Compound	Space group	Case	Functional	Remark	Result
LiNbO2	P63/mmc	Cl on O's site	ML-DD-RSH-CAM	further charges may be stable	transition level above valence band (+1/0) 1.73 eV
F4 Fr4 Ge3 O28 P8 Si1	P2<sub>1</sub>	-	ML-r2SCAN	-	mean electron effective mass 0.63 m_e
Cu1 Si1	P2<sub>1</sub>3	-	ML-r²SCAN+rVV10	-	predicted band gap 0.00 eV
Al1 Cr1 Sc1 (102) surface	Pnma	-	ML-r2SCAN	-	surface energy 1.66 J/m2
O4 Rb5 Sc1	Pmmn	-	ML-r2SCAN	-	hole mass 5.6 m_e
melt-quenched amorphous 47.1B<sub>2</sub>O<sub>3</sub>·52.9GeO<sub>2</sub>	-	-	ML-r²SCAN+rVV10	a learned potential made the glass	density 2.61 g/cm³
Ru2IrCu	Fm-3m	-	ML-r2SCAN	-	plasma frequency 6.63 eV
Sc<sub>3</sub>Si<sub>5</sub>/BP(001)	-	-	ML-r2SCAN	-	interface energy 0.76 J/m²